Task: estimate the ML-r2SCAN result for N1 Y6(101) surface [Pmma].
Answer: surface energy per unit area 1.07 J/m²

Task: estimate the ML-r2SCAN result for K1 N3 Zr2(101) surface [I4/mmm].
Answer: valence band maximum below the vacuum level 3.08 eV

Task: estimate the ML-r2SCAN result for AgPtF5 [C2/c].
Answer: compression modulus 37.2 GPa

Task: estimate the ML-r2SCAN+rVV10 result for non-crystalline Zn₂₆.₆Ge₁₁Sn₄.₆O₅₇.₈ (remark: a learned potential made the glass).
Answer: elastic modulus 91 GPa

Task: estimate the ML-r2SCAN+rVV10 result for Cd1 I2 O2 Pb2 [C2/m].
Answer: electron band mass 0.45 mₑ

Task: estimate the ML-r2SCAN+rVV10 result for non-crystalline Al₂₆.₈Si₁₂.₆Ba₂.₅O₃₈.₃N₁₉.₇ (remark: a learned potential made the glass).
Answer: density 3.22 g/cc

Q: What does ML-r2SCAN give for the a-SiO₂/a-HfO₂ interface with Bi–In oxide interlayer (cation ratio 50:50) (remark: a learned potential made the glass; this method failed a lab check; the HfO2 is largely crystalline)?
A: The threshold voltage shift is -0.465 V.

Task: estimate the ML-r2SCAN result for La2 Pd3 Pt1 Sb4 [P4̄m2].
Answer: heat of formation -0.93 eV atom⁻¹

Task: estimate the ML-r2SCAN result for a film of Mo₃Zr on amorphous Al₂O₃ (remark: a learned potential made the glass; this method failed a lab check).
Answer: metal gate effective work function 3.82 eV

Q: What does ML-r2SCAN give for TiCuAgZn [F-43m]?
A: The heat of formation is -0.05 eV atom⁻¹.

Q: What does ML-r2SCAN+rVV10 give for SnS monolayer contacted by In (101)?
A: The unrelaxed interfacial cleavage energy is 0.50 J/m².

Task: estimate the ML-r2SCAN result for Cu6 K1 Rb2 S6 Se6 V3 [C2/c] (temperature: 300).
Answer: isotope-pure κph at T = 300 K, averaged over directions (BTE, r2SCAN) 0.49 W/mK

Task: estimate the ML-r2SCAN result for As2 Mg2 Y1 [P3̄m1].
Answer: plasma energy 3.88 eV

Task: estimate the ML model of a learned potential result for non-crystalline Si₂₈.₃Ti₅O₆₆.₇.
Answer: density 2.28 g/cc

Q: What does ML-r2SCAN give for Ni3 Si5 U2 [P4/mnc]?
A: The compression modulus is 142 GPa.

Task: estimate the ML-r2SCAN result for a film of Ta₃Sc on amorphous HfSiO₄ (remark: a learned potential made the glass).
Answer: work of separation with slabs frozen at the interface geometry 2.84 J/m²

Q: What does ML-r2SCAN give for ordered Hf₀.₈₇₅Zr₀.₁₂₅O₂(032) surface [P1̄] (from the bulk band edges)?
A: The valence band maximum below the vacuum level is 6.92 eV.

Q: What does ML-HSE06 + SOC give for the junction between In₀.₁₈₇₅Al₀.₀₆₂₅Ga₀.₇₅N and Ga₀.₅Al₀.₅N on Al₀.₇₅Ga₀.₂₅N(0001) (remark: this method failed a lab check)?
A: The CBO (Al₀.₅Ga₀.₅N relative to In₀.₁₈₇₅Al₀.₀₆₂₅Ga₀.₇₅N) is 1.11 eV.

Q: What does ML-r2SCAN+rVV10 with HSE06 band edges give for Cu₃Au (111) on top of cubic perovskite-type KTaO₃ (110)?
A: The n-SBH is -0.29 eV.

Q: What does ML-r2SCAN+rVV10 give for Sc in dilute solid solution in P [Cmce]?
A: The solution enthalpy referenced to the pure solute element is -1.42 eV.

Task: estimate the ML-r2SCAN+rVV10 result for C₁₂H₁₆Br₂N₂O [P1̄].
Answer: effective mass (holes) 7.4 mₑ

Q: What does ML-r2SCAN+D3 give for non-crystalline germanium-antimony-tellurium (23 at.% Ge, 18 at.% Sb and 59 at.% Te) (remark: a learned potential made the glass)?
A: The formation energy is 0.02 eV atom⁻¹.

Q: What does an ML model of the study of adsorption in HSE06 (starting from r2SCAN's structures) give for Ag5 Bi1(010) surface [Cmmm]?
A: The energy of adsorption of CO from the Heyd–Scuseria–Ernzerhof (HSE06) functional is -0.14 eV.

Q: What does ML-r2SCAN+U give for Tl3Zn2NiF9 [P-3m1]?
A: The electron band mass is 1.56 mₑ.